rubidium chromium oxide Rb$_2$CrO$_3$ in Cmce, #64; ML-r2SCAN+U; formation energy -1.97 eV/atom
monolayer phosphorene on ZrSiSe; ML-r2SCAN+rVV10; unrelaxed work of separation 0.30 J/m²
crystalline Cr3Hf on amorphous ZrO2; ML-r²SCAN (remark: a learned potential made the glass; this method failed a lab check); effective work function 3.66 eV
Ta$_2$WMo$_3$ intermetallic in Cmmm, #65, (131) face; ML-r²SCAN; adsorption energy of C by r2SCAN 1.05 eV